Surrogate-model predictions

ML-r2SCAN+rVV10 predicts that a cubic C (110)/cubic GeTe (111) junction has a work of separation per unit area of 1.84 J/m2.